Estimates, from a fitted model

Q: What is the ML-estimated bandgap of V$_{8}$BiF$_{5}$?
A: 1.88 electron-volts.